Task: estimate the ML-r2SCAN with HSE06 band edges result for V_O in Cl6Fe3LiO2 in P-1, No. 2 (under the most favorable growth conditions for the defect) (remark: further charges may be stable).
Answer: formation energy with Fermi level in mid gap 1.31 eV